These calculated values have been blurred a little, so none is exact.

Question: For the Ge<sub>0.8125</sub>Si<sub>0.1875</sub>/Sn<sub>0.0625</sub>Si<sub>0.9375</sub> heterojunction, strained to Si<sub>0.75</sub>Ge<sub>0.25</sub> (001), what is the electron barrier from the first layer into the second in approximate HSE06 with spin–orbit coupling? Answer: about -0.27 eV.
Going by approximate HSE06 with spin–orbit coupling, the electron barrier from the first layer into the second for the Ga<sub>0.1875</sub>In<sub>0.8125</sub>As/InP<sub>0.5625</sub>As<sub>0.4375</sub> heterojunction, strained to In<sub>0.9375</sub>Al<sub>0.0625</sub>P (001) should be 0.02 eV.
What does approximate HSE06 with spin–orbit coupling give for the electron barrier from the first layer into the second of the ZnSe<sub>0.8125</sub>S<sub>0.1875</sub>/ZnSe<sub>0.9375</sub>S<sub>0.0625</sub> heterojunction, strained to ZnS<sub>0.1875</sub>Se<sub>0.8125</sub> (110)? 0.23 eV.
For the Ga<sub>0.6875</sub>In<sub>0.3125</sub>As/Ga<sub>0.5</sub>In<sub>0.5</sub>P heterojunction, strained to AlP<sub>0.625</sub>Sb<sub>0.375</sub> (001), the electron barrier from the first layer into the second at the approximate HSE06 with spin–orbit coupling level of theory is about 0.52 eV.
This section concerns the Sn<sub>0.09375</sub>Si<sub>0.90625</sub>/Ge<sub>0.5</sub>Si<sub>0.5</sub> heterojunction, strained to Si<sub>0.25</sub>Ge<sub>0.75</sub> (001), whose electron barrier from the first layer into the second in approximate HSE06 with spin–orbit coupling is 0.31 eV.
